# Machine-learning estimates for possibly hypothetical materials (not simulated directly)

We ran ML-r²SCAN on Dy2RuGa3 (P63/mmc, no. 194) and found that its optical reflectivity R at 650 nm is 52.2 %.
We ran ML-r²SCAN on ScCu6Pt6 (Immm, no. 71) and found that its ε_2 at 5 eV excluding the intraband (Drude) term is 5.99.
We ran ML-r²SCAN on Fe2NiZn (P4/mmm) and found that its plasmonic quality factor −ε_1/ε_2 at 633 nm is 0.40.
We ran ML-r²SCAN+rVV10 on Na4UNp3Se8 (R-3m, no. 166) and found that its effective mass of holes in the a–b plane is 1.54 m_0.
When RbZnBrCl2 (P21/m) is calculated with ML-r²SCAN+rVV10 shifted to the HSE06 gap, the Abbe coefficient is 39.8.
When La2ZnO3(SO4) (C2/c, no. 15) is calculated with ML-r²SCAN, the band gap pressure coefficient is 25 meV/GPa.
When HfTi5W3 (C2/m, no. 12) is calculated with ML-r²SCAN, the unscreened plasma energy of the conduction electrons is 3.54 eV.
When a SiGe(110) [F-43m]/PbTe(100) [Fm-3m] heterostructure is calculated with ML-r²SCAN+rVV10 with HSE06 band edges, the ΔE_c (SiGe relative to PbTe) is 1.00 eV.
We ran ML-r²SCAN on Hf3In9AsP2 (Cm, no. 8) and found that its ε_2 at 2 eV excluding the intraband (Drude) term is 27.7.
We ran ML-r²SCAN+U on Ra4W3Se10 (I4/mmm, no. 139) and found that its DOS at the Fermi level is 0.266 per eV per atom.
When amorphous Si17C11N7H65 (2.086 g/cc) is calculated with ML-r²SCAN+rVV10 (remark: a learned potential made the glass), the mean bond length ⟨d⟩ is 1.811 Å.
When Y2ScAlO6 (P21/c, no. 14) is calculated with ML-r²SCAN, the magnetization M is 0.000 μB/atom.
When substitutional In on the Ge site in SnGe5Si (P-1, no. 2) (defect formation energy minimized over growth conditions) is calculated with ML-r²SCAN with HSE06 band edges (remark: further charges may be stable), the charge-state -1 formation energy (E_F at the VB maximum) is 0.74 eV.
When Zr2RuNi4As4 (Pm) is calculated with ML-r²SCAN, the elastic tensor component C13 is 113 GPa.
We ran ML-r²SCAN on Zr4GaN2As (P-6m2, no. 187) and found that its elastic tensor component C44 is 122.3 GPa.
When LiMg5Co3SnB13 (P6/mmm, no. 191) is calculated with ML-r²SCAN, the unscreened plasma energy of the conduction electrons is 3.16 eV.
We ran ML-r²SCAN on Zr2ScTi2Al2Cu (Cm, no. 8) and found that its elastic tensor component C33 is 171 GPa.
When FInAl4 (Cmcm, no. 63) is calculated with ML-r²SCAN, the ε_2 at 1 eV excluding the intraband (Drude) term is 72.
When RbCuPaSe3 (Cmcm) is calculated with ML-r²SCAN+SOC, the valence-band spin-splitting energy is 0.00 meV.
We ran ML-r²SCAN+rVV10 on MgAl4Sb4S (Cc, no. 9) and found that its vibrational free energy at 50 K is 37.6 meV atom⁻¹.
We ran ML-r²SCAN+rVV10 on Ba3CeSn2Te6 (C2/m, no. 12) and found that its splitting between the top valence band and the next same-spin band is 0.107 eV.
We ran ML-r²SCAN on Ca4MgSn3 (Pbcm, no. 57) and found that its B/G ratio is 1.46.
We ran ML-r²SCAN+rVV10 on Pt2FeI (R3m) and found that its ε_2 at 1.5 eV excluding the intraband (Drude) term is 20.1.
When ZnHfNb2O8 (P2/c) is calculated with ML-r²SCAN, the average volume per atom is 11.4 A^3/atom.